Estimates, from a fitted model

For each compound: ML-estimated energy gap [electron-volts]; ML-estimated highest Γ-point phonon frequency [cm⁻¹]; ML-estimated formation enthalpy [eV/at.]; ML-estimated Debye θ [K]
MgTl2TeSe4 is 1.28 270 -0.48 150
CsNbS6W is 1.70 530 -0.93 170
RbNd2Si2ClO11 is 6.31 1200 -2.70 390
Cs3CaMnN3 is 0.86 880 -0.50 180
BaTiTeS2 is 0.25 370 -1.72 230
TeHfSe3 is 0.68 240 -0.90 180
K2Na9Cl3O4 is 3.72 380 -1.68 360
Ba3GaRhO6 is 2.19 630 -2.45 330
N0.98O0.02 [P63/mmc] is 7.18 2500 0.15 92
Cs3Sb1.97Bi0.03Cl9 is 2.91 310 -1.59 150
Ag2In2Se3O [C2] is 1.34 490 -0.62 160
Ag3As0.1Sb0.9S3 is 1.95 340 -0.20 130
Na2Cu2SnS4 [Ibam] is 1.76 360 -0.74 260
Ga1.49Fe0.51O3 is 2.77 740 -2.08 580
Na0.5GePb1.75S3.6Se0.4 is 1.92 410 -0.60 200
ZnH12Au2C4N8 is 3.42 3400 0.00 210
GeCu2SiS4 is 2.30 510 -0.53 350
Rb0.96SbCd0.04As2 is 1.08 270 -0.28 160
Cu2ZnSn0.85Ge0.15S4 is 1.56 360 -0.59 310
LaSi0.7Ti0.3BO5 is 4.10 1300 -3.31 520
Er0.6Ho2.4Al0.5SnS7 is 2.00 420 -1.79 290
TaCdAgS4 is 1.62 390 -0.77 200
TlBiTeS is 0.18 190 -0.32 160
Bi3Se2N0.97Br0.03O11 is 3.59 1100 -1.00 230